Rough figures, taken from calculations and perturbed at random

baddeleyite-type HfO2, Hf-site Ti adjacent to O-site C by approximate DFT-HSE06 → binding energy of the complex for C_O^{••••} + Ti_Hf^{×} -> (C_O–Ti_Hf)^{••••} (positive = bound) 0.71 eV
4H-SiC (space group P63mc), Mg on Si's site next to interstitial C by approximate DFT-HSE06 (remark: Mg_Si–C_i can rearrange into a lower defect) → (-/2-) thermodynamic transition level above the valence band edge 2.39 eV